Compound; Space group; Theory; Result
Ge4Cu6O5; P31c; ML-r2SCAN+U; ρ 5.7 g/cm3
intermetallic ScRu; P4/nmm; ML-r²SCAN; visible light transmission (VLT) through a 10 nm film 28 %